Surrogate-model predictions

[estimated r2SCAN+rVV10] SrPd2(100) (Fd-3m)/CoB(210) (Pnma) stack: work of separation = 2.9 J/m²
[estimated r2SCAN+rVV10] C2/m NbAs2(20-1) on Fm-3m Au(111): work of separation = 1.9 J/m²
[estimated r2SCAN+rVV10] Co2B(101) (I4/mcm)/ZnSnF6(01-12) (R-3) stack (remark: this method failed a lab check: work of separation): work of separation = 0.8 J/m²
[estimated r2SCAN+rVV10] Pt3Ge(101) (I4/mcm)/LaOCl(001) (P4/nmm) stack (remark: this method failed a lab check: work of separation): work of separation = 0.5 J/m²
[estimated r2SCAN+rVV10] P-62m Pt2Ge(10-11) on Cmcm InI(010) (remark: this method failed a lab check: work of separation): work of separation = 1.2 J/m²
[estimated r2SCAN+rVV10] HfH2(101) (I4/mmm)/CoGe(001) (C2/m) stack: work of separation = 3.1 J/m²
[estimated r2SCAN+rVV10] YAg(110) (Pm-3m)/RbLaO2(10-14) (R-3m) stack (remark: this method failed a lab check: work of separation): work of separation = 1.1 J/m²
[estimated r2SCAN+rVV10] PdCoO2(01-12) (R-3m)/Sc2Te3(001) (Fddd) stack (remark: this method failed a lab check: work of separation): work of separation = 1.7 J/m²
[estimated r2SCAN+rVV10] Bi2Ru2O7(111) (Fd-3m)/CaMg2As2(0001) (P-3m1) stack (remark: this method failed a lab check: work of separation): work of separation = 1.7 J/m²
[estimated r2SCAN+rVV10] CuAl2(110) (I4/mcm)/Ni(111) (Fm-3m) stack: work of separation = 4.2 J/m²
[estimated r2SCAN+rVV10] SrTl(110) (Pm-3m)/YbPd(111) (Pm-3m) stack: work of separation = 1.9 J/m²
[estimated r2SCAN+rVV10] NiSi(001) (Pnma)/Pt(100) (Fm-3m) stack: work of separation = 4.9 J/m²